Neural-network predictions for possibly hypothetical materials

According to ML-r²SCAN+rVV10, a neutral Te monovacancy in LiGa₄Al₃As₆Te₂ (P-4m2) (Te-rich growth conditions) has an energy of formation of 2.7 eV.